Estimates for ideal, clean interfaces

We ran ML-r²SCAN+rVV10 on tetragonal BaTe<sub>2</sub>(112) covered by tetragonal AlInP<sub>2</sub>(100) [zincblende (110)] and found that its work of separation is 0.74 J/m².
We ran ML-r²SCAN+rVV10 on a film of cubic Pt(100) on tetragonal K2PtCl4(100) (remark: this method failed a lab check: work of separation) and found that its work of separation is 0.33 J/m².
When I4/mcm TiSb2(110) on Pm-3n Mo3Si(100) is calculated with ML-r²SCAN+rVV10, the work of separation is 3.06 J/m².
We ran ML-r²SCAN+rVV10 on cubic Co<sub>2</sub>MnGa(110) covered by tetragonal V<sub>3</sub>B<sub>2</sub>(100) and found that its work of separation is 4.94 J/m².
When Ca(001) on Nb2C(01−12) (anti-CdI2 structure) is calculated with ML-r²SCAN+rVV10 (remark: this method has passed no lab check, and failed one on pairs that react), the work of separation is 1.94 J/m².
When rhombohedral MnTiO<sub>3</sub>(01-12) covered by cubic YB<sub>6</sub>(110) is calculated with ML-r²SCAN+rVV10 (remark: this method failed a lab check: work of separation), the work of separation is 2.08 J/m².
We ran ML-r²SCAN+rVV10 on cubic CaSe(100) covered by tetragonal CoGa<sub>3</sub>(001) (remark: this method failed a lab check: work of separation) and found that its work of separation is 0.93 J/m².
We ran ML-r²SCAN+rVV10 on rhombohedral RbPrSe<sub>2</sub>(10-14) covered by fcc Cu(100) (remark: this method failed a lab check: work of separation) and found that its work of separation is 1 J/m².
When orthorhombic V<sub>2</sub>B<sub>3</sub>(010) covered by cubic ScAl<sub>3</sub>(111) is calculated with ML-r²SCAN+rVV10, the work of separation is 3.8 J/m².
When the TiSi(001) (FeB structure)–Cr(110) interface is calculated with ML-r²SCAN+rVV10 (remark: this method has passed no lab check, and failed one on pairs that react), the work of separation is 3.59 J/m².
We ran ML-r²SCAN+rVV10 on wolframite-type ZnWO<sub>4</sub>(010) covered by cubic BeS(100) and found that its work of separation is 1.59 J/m².
We ran ML-r²SCAN+rVV10 on orthorhombic AuSn<sub>4</sub>(001) covered by orthorhombic Nb<sub>2</sub>C(100) and found that its work of separation is 2.6 J/m².
We ran ML-r²SCAN+rVV10 on hexagonal MoTe<sub>2</sub>(0001) covered by orthorhombic Sr<sub>2</sub>Si(100) and found that its work of separation is 0.63 J/m².
When vacancy-ordered double perovskite Cs<sub>2</sub>ZrCl<sub>6</sub>(100) covered by α-B<sub>6</sub>O(01-12) is calculated with ML-r²SCAN+rVV10, the work of separation is 0.35 J/m².
When tetragonal Si<sub>3</sub>Ge(210) [diamond structure (310)] covered by cubic SrPd<sub>2</sub>(100) is calculated with ML-r²SCAN+rVV10 (remark: this method failed a lab check: work of separation), the work of separation is 2.81 J/m².
When tetragonal ZrH<sub>2</sub>(101) covered by CsCl-type HoRh(110) is calculated with ML-r²SCAN+rVV10, the work of separation is 2.18 J/m².